It is well established that the ML-estimated thermal conductivity of S5Ti is 0.042 W/(cm K).
It is well established that the ML-estimated thermal conductivity of Eu3Zn15Sn is 0.16 W/(cm K).
It is well established that the ML-estimated thermal conductivity of Sc0.43Yb1.57Ge2O7 is 0.017 W/(cm K).
It is well established that the ML-estimated thermal conductivity of Hf3Pt3Sb4 is 0.026 W/(cm K).
It is well established that the ML-estimated thermal conductivity of K0.28Pb0.72F2 (Fm-3m, no. 225) is 0.024 W/(cm K).
It is well established that the ML-estimated thermal conductivity of Cr3P4Sb2 is 0.053 W/(cm K).